ML-r2SCAN+rVV10 with HSE06 band edges predicts that Si on Ga's site in InGaAlSb3 (Imm2) (remark: further charges may be stable) has a transition level above valence band (+1/0) of 0.94 eV.

ML-r2SCAN+rVV10 with HSE06 band edges gives interstitial H in KCuS (Pnma) (remark: further charges may be stable) a transition level above valence band (+1/0) of 1.02 eV.

ML-hybrid DFT (HSE06) predicts that a substitutional F impurity at the S site in YMg₂AuS₄ (I4̄2m) (remark: further charges may be stable) has a transition level above valence band (+1/0) of 1.99 eV.

ML-DD-RSH-CAM predicts that H in an interstitial position in SrGdTe₃P₂Au₃ (P1̄) (remark: further charges may be stable) has a transition level above valence band (+1/0) of 0.53 eV.

ML-hybrid DFT (HSE06) predicts that a Zr vacancy in lanthanum zirconate pyrochlore (remark: further charges may be stable) has a transition level above valence band (+1/0) of 1.67 eV.

ML-r2SCAN with HSE06 band edges predicts that a substitutional Al impurity at the C site in boron carbide (R3̄m) (remark: further charges may be stable) has a transition level above valence band (+1/0) of 1.15 eV.

ML-r2SCAN+rVV10 with HSE06 band edges predicts that a substitutional Y impurity at the Ce site in AgCe₂Na₃Se₆ (C2/m) (remark: further charges may be stable) has a transition level above valence band (+1/0) of 0.25 eV.

ML-r2SCAN with HSE06 band edges gives Ti vacancy in Ti2CuIrAs2 (Pm) (remark: further charges may be stable) a transition level above valence band (+1/0) of 0.29 eV.

ML-hybrid DFT (HSE06) gives H in an interstitial position in pyrite-type zinc peroxide (remark: further charges may be stable) a transition level above valence band (+1/0) of 0.45 eV.

ML-hybrid DFT (HSE06) predicts that interstitial Ca in calcium magnesium silicide (Pnma) (remark: further charges may be stable) has a transition level above valence band (+1/0) of 0.26 eV.

ML-DD-RSH-CAM predicts that a substitutional W impurity at the Sb site in Ba₄Sb₆O₁₉ (I23) (remark: further charges may be stable) has a transition level above valence band (+1/0) of 2.88 eV.

ML-DD-RSH-CAM gives a N vacancy in C₄H₈AgN₃S (P2₁/m) (remark: further charges may be stable) a transition level above valence band (+1/0) of 2.57 eV.